Machine-learning estimates, not calculations

estimated HSE06 predicts that Bi on Ge's site next to interstitial vanadium (V, which isn't a vacancy) in diamond-cubic Ge [Fd-3m] has a pairing energy (energy cost of separating the pair) for Fermi level at the conduction band minimum of 0.39 eV. ML-predicted HSE06 predicts that a nearest-neighbor pair of Lu at a Zr site and Ca on the Zr site in HfZrO4 [Pc] (an ordered alloy) has a binding energy for E_F pinned at mid-gap of -0.3 eV. ML-HSE06 gives one Sn atom in place of a host Mo atom as a nearest neighbour of Nb on the Mo sublattice in molybdenite (MoS2) [P63/mmc] a fixed-charge binding energy for Nb_Mo(-1) + Sn_Mo(0) → Nb_Mo–Sn_Mo(-1) of -0.07 eV. ML-predicted HSE06 gives a P_Zn substitution beside iodine replacing an oxygen atom in InGaZnO4 [P2/m] (an ordered alloy) a neutral-state association energy of -0.01 eV. estimated HSE06 gives Cl on Sb's site next to Te on Sb's site in zinc-blende GaSb a reaction energy gain for Cl_Sb(0) + Te_Sb(+1) → Cl_Sb–Te_Sb(+1) of 0.34 eV. estimated HSE06 predicts that a nearest-neighbor pair of Zn in place of one Ge atom and B on the Ge site in SiGe, ordered as zinc blende (the real alloy is random) has a defect-pair binding energy for B_Ge(-1) + Zn_Ge(-2) → B_Ge–Zn_Ge(-3) of -0.54 eV. ML-predicted HSE06 predicts that the Cr_i-Ga_i pair in cubic GaP has a binding energy (positive if they attract) (Cr_i(0) + Ga_i(-1) → Cr_i–Ga_i(-1)) of 1.21 eV. estimated HSE06 gives C replacing a Ga atom paired with In on the Ga site in β-Ga2O3 [C2/m] a binding energy, neutral complex from neutral partners of 0.21 eV. ML-predicted HSE06 predicts that the Cl_i-O_i pair in B3 AlAs has a binding energy (positive if they attract) (Cl_i(+1) + O_i(0) → Cl_i–O_i(+1)) of 0.52 eV. ML-estimated HSE06 gives a complex of Cu in place of one In atom and substitutional Zn on the In sublattice in cubic InP [F-43m] a pair binding energy (Cu_In(0) + Zn_In(-1) → Cu_In–Zn_In(-1)) of 0.13 eV. ML-estimated HSE06 predicts that the nearest-neighbour configuration of the F_i defect and the N interstitial in 4H-SiC has a complex binding energy, F_i(+1) + N_i(+1) → F_i–N_i(+2) of 1.7 eV. estimated DFT-HSE06 predicts that the complex formed by a substitutional vanadium atom and an interstitial H atom in carbon (C) [No. 227] has a binding energy for neutral pair from neutral constituents (positive means attraction) of 1.9 eV. ML-predicted DFT-HSE06 predicts that a defect pair of a substitutional Ti atom and an interstitial vanadium atom in diamond cubic Si has a binding energy E_b (Ti_Si^0 + vanadium_i^+ -> (Ti_Si-vanadium_i)^+, energy released on pairing) of 0.46 eV. ML-estimated HSE06 gives the Al_In-Cu_i complex in bixbyite In2O3 a defect-pair binding energy for Al_In(0) + Cu_i(+1) → Al_In–Cu_i(+1) of 0.42 eV. ML-predicted HSE06 gives potassium on the aluminum site next to tungsten on the aluminum site in wurtzite AlN [P63mc] a binding energy (positive if they attract) (K_Al(-1) + W_Al(+3) → K_Al–W_Al(+2)) of 1.98 eV. estimated HSE06 predicts that a complex of an interstitial Li atom and one Li atom in an interstitial position at nearest-neighbour separation in zinc-blende GaAs has a charge-conserving binding energy for Li_i(+1) + Li_i(+1) + 2 e⁻ → Li_i–Li_i(0) of -0.12 eV. ML-predicted HSE06 gives Al on Sn's site next to Hf on Sn's site in tetragonal rutile SnO2 a binding energy when E_F lies at the conduction band's bottom of 0.07 eV. ML-predicted HSE06 predicts that Fe on Hf's site next to W on Hf's site in m-HfO2 has a pair binding energy at total charge +2 of 0.1 eV. ML-predicted HSE06 gives the Al_B-Sb_B pair in BN [F-43m] an energy released by the reaction Al_B(0) + Sb_B(-2) → Al_B–Sb_B(-2) of 0.49 eV. surrogate HSE06 predicts that Be substituting for Al as a nearest neighbour of one As atom in place of a host O atom in alpha-Al2O3 has a binding energy (positive if they attract) (As_O(+3) + Be_Al(-1) → As_O–Be_Al(+2)) of 3.21 eV. estimated HSE06 predicts that a vacancy of S next to interstitial O in tungstenite (WS2) [P63/mmc] has a binding energy (attraction positive) for v_S(0) + O_i(-2) → v_S–O_i(-2) of 1.24 eV. surrogate HSE06 predicts that an Y_Zr substitution beside Ti on the Si site in zircon (ZrSiO4) has a pair binding energy at total charge -2 of -0.23 eV. ML-estimated HSE06 predicts that Ga at a site normally held by Sn and one Ag atom in place of a host Sn atom side by side in litharge-type SnO has a binding energy (positive if they attract) (Ag_Sn(-1) + Ga_Sn(-1) → Ag_Sn–Ga_Sn(-2)) of -0.14 eV. ML-predicted HSE06 predicts that the Ni_i defect directly beside substitutional As on the Zr site in m-ZrO2 has a binding energy (positive if they attract) (As_Zr(-1) + Ni_i(0) → As_Zr–Ni_i(-1)) of 0.93 eV. estimated HSE06 gives Hf on Cd's site next to N on Te's site in zinc-blende CdTe a pair binding energy for a Fermi level at the valence band's top of 0.81 eV. ML-estimated HSE06 predicts that the K interstitial directly beside one Hf atom in place of a host Al atom in rhombohedral LaAlO3 [R-3c] has a binding energy of the complex formed via Hf_Al(+1) + K_i(+1) + 2 e⁻ → Hf_Al–K_i(0) of -0.04 eV. ML-predicted HSE06 gives the Re_Ga substitutional defect and substitutional Sn on the In site side by side in In0.5Ga0.5As, with In and Ga in alternate (001) planes (the real alloy is mostly random) a binding energy of the neutral pair of 0.03 eV. ML-predicted HSE06 predicts that the F_O-Li_Y pair in bixbyite Y2O3 has a binding energy (positive if they attract) (between neutral defects) of 4.76 eV. surrogate HSE06 predicts that Mn on Hf's site next to Ta on Hf's site in HfSiO4 [I41/amd] has an energy released by the reaction Mn_Hf(+1) + Ta_Hf(+1) → Mn_Hf–Ta_Hf(+2) of -0.36 eV. ML-predicted HSE06 gives the Y_Ti substitutional defect directly beside Ag occupying one Ti site in tetragonal SrTiO3 a binding energy (positive if they attract) (Ag_Ti(+1) + Y_Ti(-1) → Ag_Ti–Y_Ti(0)) of 0.12 eV. ML-predicted HSE06 predicts that F on O's site next to interstitial Li in sinoite (Si2N2O) has a binding energy, neutral complex from neutral partners of 4.1 eV. ML-predicted HSE06 predicts that Sn at a site normally held by Ga paired with the P-on-N substitution at nearest-neighbour distance in wurtzite GaN has a Fermi-level-dependent binding energy at the valence band's top of -0.23 eV.